compound & theory & remark & electron barrier [eV] \\
\hline
Ta(110)/CaCO3(10-14) interface & ML-r2SCAN+rVV10 with HSE06 band edges & this method failed a lab check & 2.6 \\
Ti2GaN(0001)/AlN(0001)B interface, coincidence cell 2 & ML-r2SCAN+rVV10 with HSE06 band edges & this method failed a lab check & 1.1 \\
In(101)/Ga2AsP(100) [zincblende (110)] interface, coincidence cell 2 & ML-r2SCAN+rVV10 with HSE06 band edges & this method failed a lab check & 1.2 \\
Bi(01-12)/KH(100) interface & ML-r2SCAN+rVV10 with HSE06 band edges & this method failed a lab check & 2.9 \\
Au(111)/AlO2H(100) interface, coincidence cell 2 & ML-r2SCAN+rVV10 with HSE06 band edges & this method failed a lab check & 4.4 \\
R-3m Sb(0001) on P42/mnm ZnF2(100) & ML-r2SCAN+rVV10 with HSE06 band edges & this method failed a lab check & 0.7 \\
ThNi2(10-11)/CaSnF6(01-12) interface & ML-r2SCAN+rVV10 with HSE06 band edges & this method failed a lab check & 0.6 \\
ScPt3(100)/MnSe(100) interface & ML-r2SCAN+rVV10 with HSE06 band edges & this method failed a lab check & 1.3 \\
FeRh(110)/Cu2MgSiSe4(010) interface & ML-r2SCAN+rVV10 with HSE06 band edges & this method failed a lab check & 1.1 \\
Au(100)/CsICl2(01-12) interface & ML-r2SCAN+rVV10 with HSE06 band edges & this method failed a lab check & 1.4 \\
Pm-3m ScAl3(110) on R-3m B6As(0001), fit 2 & ML-r2SCAN+rVV10 with HSE06 band edges & this method failed a lab check & 1.2 \\
PdCoO2(01-12)/Ca4Bi2O(001) interface & ML-r2SCAN+rVV10 with HSE06 band edges & this method failed a lab check & 1.1 \\
TaAs2(20-1)/HfGeO4(001) interface & ML-r2SCAN+rVV10 with HSE06 band edges & this method failed a lab check & 1.9 \\
TiSb2(112)/RbSmSe2(0001) interface & ML-r2SCAN+rVV10 with HSE06 band edges & this method failed a lab check; 4f levels left out & 2.5 \\
ScGe(001)/CaSe(100) interface & ML-r2SCAN+rVV10 with HSE06 band edges & this method failed a lab check & 0.8 \\
I4/mmm La2BiO2(103) on R-3 Ba2BiSbO6(11-20) & ML-r2SCAN+rVV10 with HSE06 band edges & this method failed a lab check & 0.7 \\
C2/m Ni3Sn4(100) on R3m MoS2(0001) & ML-r2SCAN+rVV10 with HSE06 band edges & this method failed a lab check & 0.5 \\
Cu(111)/Ba2TiSi2O8(100) interface & ML-r2SCAN+rVV10 with HSE06 band edges & this method failed a lab check & 1.4 \\
AlB2-type YSi2(10-10)/hexagonal MoTe2(0001) interface & ML-r2SCAN+rVV10 with HSE06 band edges & this method failed a lab check & 0.4 \\
I41/amd Sn(100) on P63/mmc K3Bi(10-10) & ML-r2SCAN+rVV10 with HSE06 band edges & this method failed a lab check & -0.1 \\
YMg(100)/Cu2CdSiTe4(110) interface & ML-r2SCAN+rVV10 with HSE06 band edges & this method failed a lab check & 0.5 \\
NiAl(110)/MgB4(100) interface & ML-r2SCAN+rVV10 with HSE06 band edges & this method failed a lab check & 1.1 \\
Fm-3m Co2MnSi(110) on R3c BiAlO3(11-20) & ML-r2SCAN+rVV10 with HSE06 band edges & this method failed a lab check & 1.0 \\
Fe4N(100)/CdO(100) interface & ML-r2SCAN+rVV10 with HSE06 band edges & this method failed a lab check & -1.1 \\